Estimates, from a fitted model

# ML-estimated lattice constant a [ångströms]; ML-estimated heat of formation [eV/atom]
KCd0.95Mg0.05CrF6 (space group P-31c) 7.5, -2.9
EuMn2Si2 (space group I4/mmm, #139) 4.00, -0.53
CeGe2Ru3 (space group P6/mmm, #191) 5.85, -0.56
SrYbSi2Al2O2P5 (space group P63mc, #186) 5.89, -1.5
Hf0.6Nb0.4B2 (space group P6/mmm, #191) 3.15, -1.0
Mo0.65Nb0.35Te2 (space group R3m, #160) 3.72, -0.40
NdNi0.63In1.37 (space group P63/mmc, #194) 7.5, -0.59
Tb2S2O7 (space group P42/ncm, #138) 6.9, -2.7
Mo4CoBi2 (space group I4/mcm, #140) 9.6, 0.11
RbBiSSe (space group R-3m, #166) 4.28, -0.8
PrPt3O4 (space group Pm-3n, #223) 5.59, -1.4
Eu2Ge3Ir (space group P63/mmc) 7.9, -0.77
Cs3BiS3 (space group P213) 11.4, -1.1
Ce5Cd5Fe4Al12Ge6 (space group P4/mmm, #123) 4.96, -0.44
calcium fluoroberyllate (CaBeF4) (space group I4/mcm, #140) 5.82, -3.9
EuAgSn (space group P63mc) 4.84, -0.59
Ga2Hg5S8 (space group F-43m) 7.5, -0.45
Cr0.9Fe0.1 (space group Im-3m) 6.5, 0.08
YbGd2BrO4 (space group P4/mmm, #123) 3.99, -3.5
Na3Ag3As2 (space group R-3m, #166) 5.31, -0.31
Mn4Sb2O9 (space group P-3c1) 6.8, -1.9
Pb0.09Cd0.91I2 (space group P63mc, #186) 4.82, -0.67
Si3NiRh (space group I4mm, #107) 3.82, -0.47
Gd6FeSb2 (space group P-62m) 8.2, -0.68